Properties predicted by machine learning for possibly hypothetical materials (not first-principles results).

Within ML-r2SCAN, K3TbF6 (space group P21/c) is found to have a r2SCAN-BTE orientationally averaged lattice thermal conductivity at 300 K in the isotopically pure limit of 0.74 W/m-K.

Within ML-r2SCAN+rVV10, the Ni(100)/monolayer α-In2Se3 (tetrahedral In down) contact is found to have an unrelaxed work of adhesion of 3.63 J/m².

amorphous Se-Al-Te-Sb (16 at.% Al, 16 at.% Te and 15 at.% Sb, balance Se) was studied in ML-r2SCAN+rVV10 (remark: a learned potential made the glass), where its modulus of elasticity equals 22.4 GPa.

Within ML-r2SCAN, amorphous Al-Ta-B (12 at.% Ta and 11 at.% B, balance Al) (remark: a learned potential made the glass) is found to have a per-atom formation energy of 0.04 eV atom⁻¹.

A neutral P vacancy in RhP (space group I41/amd) (P-rich) was studied in ML-r2SCAN, where its defect formation energy equals 0.88 eV.

Within ML-r2SCAN+rVV10 with HSE06 band edges, cubic AlAs(110) covered by orthorhombic Ba3P4(010) is found to have a valence band discontinuity ΔEv (positive if higher in Ba3P4) of 0.78 eV.

Within ML-r2SCAN, the crystalline Pd3Hf/amorphous HfO2 interface (remark: a learned potential made the glass; this method failed a lab check) is found to have an effective work function of 4.15 eV.

C19H12IN (space group #2) was studied in ML-r2SCAN+rVV10, where its hole eff. mass equals 6.5 m_0.

The (2-10) surface of Sr2BiIrO6 (space group #2) was studied in ML-RPBE, where its RPBE ΔE_ads(*Cl) equals -0.70 eV.

NaLi5MgTe4 (space group #2) (temperature: 300) was studied in ML-r2SCAN, where its r2SCAN-BTE orientationally averaged lattice thermal conductivity at 300 K in the isotopically pure limit equals 1.06 W/m-K.

NiAs on top of GaP(110) was studied in ML-r2SCAN, where its areal energy density of the interface equals 0.90 J/m².

monolayer antimonene on HfTe2 was studied in ML-r2SCAN+rVV10 with HSE06 band edges (remark: this method failed a lab check), where its n-type barrier height equals 1.39 eV.

Within ML-r2SCAN, the (103) surface of MnCo3 (space group P4/mmm) is found to have a WF of 4.47 eV.

Sc4V6In2O21 (space group #2) was studied in ML-r2SCAN+U (remark: without LO-TO splitting), where its maximum zone-center phonon frequency (no LO-TO splitting) equals 832 cm^-1.

amorphous Ga-Te-Se-Ge (26 at.% Te, 26 at.% Se and 11 at.% Ge, balance Ga) was studied in ML-r2SCAN with HSE06's shift (remark: a learned potential made the glass; this method failed a lab check), where its predicted Tauc optical gap equals 1.11 eV.

Within ML-HSE06 with spin–orbit coupling, the interface of MgTe0.5S0.5 with Zn0.4375Cd0.5625S0.5625Se0.0625Te0.375, coherently strained to (110)-oriented InAs (remark: this method failed a lab check) is found to have a valence band discontinuity ΔEv (positive if higher in MgS0.5Te0.5) of -0.47 eV.

As vacancy in Be2Si2As3P (space group C2) was studied in ML-r2SCAN with HSE06 band edges (remark: further charges may be stable), where its transition level ε(0/−) measured from the VBM equals 1.33 eV.

AcY4Te3N3 (space group #6) (temperature: 300) was studied in ML-r2SCAN, where its r2SCAN-BTE orientationally averaged lattice thermal conductivity at 300 K in the isotopically pure limit equals 3.03 W/m-K.

Al0.75Ga0.25As0.25Sb0.75/In0.3125Al0.6875As0.5625Sb0.4375 on InP(001) was studied in ML-HSE06 with spin–orbit coupling (remark: this method failed a lab check), where its conduction band discontinuity ΔEc (positive if higher in In0.3125Al0.6875As0.5625Sb0.4375) equals -0.02 eV.

The (01-12) surface of Ba3ScNb2O9 (space group #164) was studied in ML-r2SCAN, where its WF equals 2.08 eV.

In migration by the vacancy mechanism in In4SiC4 (space group P63mc) (charge: 3, path: the easiest) was studied in ML-r2SCAN on a learned potential's paths, where its migration energy equals 1.14 eV.

the CoSi2(110)/monolayer BiOCl contact was studied in ML-r2SCAN+rVV10 with HSE06 band edges (remark: this method failed a lab check), where its n-type barrier height equals -0.02 eV.

CaHfZn2Ga2 (space group #187) was studied in ML-r2SCAN, where its E_f equals -0.46 eV atom⁻¹.

Rh and Hf on each other's sites in Hf2V18RhC16 (space group I4mm) (charge: 0) was studied in ML-r2SCAN, where its total energy change on exchanging the positions of two nearby atoms equals 1.72 eV.

Sr2Pd4Ga3Ge (space group #115) was studied in ML-r2SCAN, where its predicted bandgap equals 0.00 eV.

K7Ta6Tl9Cl36 (space group #8) was studied in ML-HSE06, where its predicted bandgap equals 1.40 eV.

Within ML-RPBE, the (100) surface of TiVN2 (space group I41/amd) is found to have a RPBE ΔE_ads(*H) of 0.34 eV.

The (010) surface of TiAsSe (space group #71) was studied in ML-PBEsol, where its surface energy equals 0.76 J/m².

Within ML-r2SCAN, RbCuPdSe5 (space group P21/m) is found to have an E_f of -0.47 eV atom⁻¹.

Within ML-r2SCAN, the (101) surface of NbVO5 (space group P4/nmm) (from the bulk band edges) is found to have an ionization potential of 8.74 eV.

Within ML-r2SCAN, InBr3 (space group #63) is found to have a high-frequency dielectric constant ε∞ (r2SCAN) of 3.99.

Within ML-r2SCAN, MgSc2HfO6 (space group #146) is found to have a conduction-band effective mass of 4.9 m_0.